Estimates, from a fitted model

# ML-estimated room-temperature resistivity [μΩ-cm]; ML-estimated Debye temperature [kelvin]; ML-estimated formation enthalpy [eV/atom]; ML-estimated total thermal conductivity [W/(cm K)]
Tl2Rh3 is 78, 230, -0.02, 0.12
Ho3V2Ir14 is 76, 290, -0.53, 0.12
Au2Ni3 is 14.2, 270, 0.02, 0.54
Ru17S15 is 138, 420, -0.43, 0.12
LiCu2Sn is 9.5, 300, -0.18, 0.8
Tm2ScB6C3 is 45.8, 620, -0.62, 0.25
Cu4SnSb10 is 75, 230, -0.04, 0.026
Rb5Mo21S23 is 104, 230, -0.87, 0.024
Nb2Zn6Ge2Ru3 is 84, 330, -0.31, 0.073
NiAl2Cr is 32.5, 540, -0.38, 0.30
HfTi2 is 54, 290, -0.03, 0.18
Na2NiGe is 48.0, 240, -0.18, 0.17
CePPd3 is 108, 220, -1.00, 0.028
Si2Rh2Au is 36.4, 310, -0.57, 0.23
YbHo3Pt is 96, 160, -0.68, 0.015
Ce2Ni2Tl is 76, 200, -0.42, 0.11